Output of a DFT surrogate

Q: What does ML-r²SCAN give for Y3Mg3Rh2Ag [P-62m]?
A: The worst-axis ρ0λ is 27.2 ×10⁻¹⁶ Ω m².